Estimated by a model fitted to DFT

Task: estimate the ML-r2SCAN+rVV10 result for a V8N(100) [P42/mnm]/TiAlN2(110) [P4/mmm] [rock salt (100)] stack.
Answer: ideal work of separation 3.44 J/m^2

Task: estimate the ML-r2SCAN+rVV10 result for a GdGaO3(100) [Pnma]/LiB3O5(100) [Pna21] stack.
Answer: ideal work of separation 1.89 J/m^2

Task: estimate the ML-r2SCAN+rVV10 result for a NdS2(100) [P21/c]/MgO(100) [Fm-3m] stack.
Answer: ideal work of separation 0.59 J/m^2

Q: What does ML-r2SCAN+rVV10 give for a BaNbO3(100) [Pm-3m]/Ca3WO6(001) [P21/c] stack (remark: this method failed a lab check: work of separation)?
A: The ideal work of separation is 2.83 J/m^2.

Q: What does ML-r2SCAN+rVV10 give for a TmIn3(100) [Pm-3m]/YNi2(100) [Fd-3m] stack?
A: The ideal work of separation is 2.81 J/m^2.

Q: What does ML-r2SCAN+rVV10 give for an YbHg(110) [Pm-3m]/AlGaN2(110) [Pmc21] [wurtzite (10-10)] stack (remark: this method failed a lab check: work of separation)?
A: The ideal work of separation is 2.4 J/m^2.

Q: What does ML-r2SCAN+rVV10 give for a Mo(110) [Im-3m]/Ti(10-10) [P63/mmc] stack?
A: The ideal work of separation is 5.48 J/m^2.

Q: What does ML-r2SCAN+rVV10 give for a GaAs(111)B [F-43m]/NaLuS2(0001) [R-3m] stack?
A: The ideal work of separation is 0.85 J/m^2.

Q: What does ML-r2SCAN+rVV10 give for a PdTe2(0001) [P-3m1]/Ti5Al2C3(0001) [R-3m] stack?
A: The ideal work of separation is 3.13 J/m^2.

Task: estimate the ML-r2SCAN+rVV10 result for a ScSe(100) [Fm-3m]/CaMgC2O6(10-14) [R-3] stack (remark: this method failed a lab check: work of separation).
Answer: ideal work of separation 0.71 J/m^2

Task: estimate the ML-r2SCAN+rVV10 result for a BaAg5(10-10) [P6/mmm]/ScN(100) [Fm-3m] stack (remark: this method failed a lab check: work of separation).
Answer: ideal work of separation 0.94 J/m^2

Q: What does ML-r2SCAN+rVV10 give for a CuAu3(111) [Pm-3m]/Cu(111) [Fm-3m] stack?
A: The ideal work of separation is 2.88 J/m^2.

Task: estimate the ML-r2SCAN+rVV10 result for an Au(111) [Fm-3m]/Rb2HgO2(001) [I4/mmm] stack (remark: this method failed a lab check: work of separation).
Answer: ideal work of separation 0.39 J/m^2

Task: estimate the ML-r2SCAN+rVV10 result for a Mo(110)/Ta2O5(110) stack (remark: this method failed a lab check: a work of adhesion's change between two substrates).
Answer: ideal work of separation 1.68 J/m^2

Task: estimate the ML-r2SCAN+rVV10 result for a ZrB2(10-11) [P6/mmm]/Dy2O3(110) [Ia-3] stack (remark: this method failed a lab check: work of separation).
Answer: ideal work of separation 1.76 J/m^2

Task: estimate the ML-r2SCAN+rVV10 result for a TiN(100) [Fm-3m]/CaPtF6(01-12) [R-3] stack (remark: this method failed a lab check: work of separation).
Answer: ideal work of separation 1.85 J/m^2